Rough figures, taken from calculations and perturbed at random

* monoclinic HZO (HfZrO$_{4}$) in Pc, substitutional Sc on the Hf site next to a vacancy on the O sublattice (Sc$_{Hf}$–V$_{O}$), modeled as an ordered alloy: approximate HSE06 binding energy E$_{b}$ (> 0 is attractive) for (Sc$_{Hf}$-V$_{O}$)$^{2+}$ from Sc$_{Hf}^{0}$ + V$_{O}^{2+}$ 0.7 eV
* polar orthorhombic hafnium oxide in Pca2$_{1}$, substitutional N on the O site next to substitutional Ta on the Hf site (N$_{O}$–Ta$_{Hf}$): approximate HSE06 binding energy E$_{b}$ (> 0 is attractive) for (N$_{O}$-Ta$_{Hf}$)$^{0}$ from N$_{O}^{1-}$ + Ta$_{Hf}^{1+}$ 0.05 eV
* A-lanthanum oxide, substitutional Si on the La site next to an O interstitial (Si$_{La}$–O$_{i}$): approximate HSE06 binding energy E$_{b}$ (> 0 is attractive) for (Si$_{La}$-O$_{i}$)$^{2+}$ from Si$_{La}^{1+}$ + O$_{i}^{1+}$ 0.37 eV
* gallium nitride (GaN), substitutional Mg on the Ga site next to a Li interstitial defect (Mg$_{Ga}$–Li$_{i}$): approximate HSE06 binding energy E$_{b}$ (> 0 is attractive) for (Mg$_{Ga}$-Li$_{i}$)$^{0}$ from Mg$_{Ga}^{1-}$ + Li$_{i}^{1+}$ 1.25 eV
* alpha-quartz silica, substitutional C on the Si site next to substitutional C on the Si site (C$_{Si}$–C$_{Si}$): approximate HSE06 (remark: C_Si–C_Si(0) may not be converged) binding energy E$_{b}$ (> 0 is attractive) for Fermi level in the middle of the gap -0.54 eV
* monoclinic zirconia, substitutional Si on the Zr site next to substitutional Sr on the Zr site (Si$_{Zr}$–Sr$_{Zr}$): approximate HSE06 binding energy E$_{b}$ (> 0 is attractive) for Fermi level in the middle of the gap 0.71 eV
* silicon (Si), substitutional C dopant next to a Cr interstitial defect (C$_{Si}$–Cr$_{i}$): approximate HSE06 binding energy E$_{b}$ (> 0 is attractive) for Fermi level at the valence band maximum -0.06 eV
* indium phosphide (InP), substitutional Sn on the In site next to substitutional Sn on the In site (Sn$_{In}$–Sn$_{In}$): approximate HSE06 binding energy E$_{b}$ (> 0 is attractive) for Fermi level in the middle of the gap -0.52 eV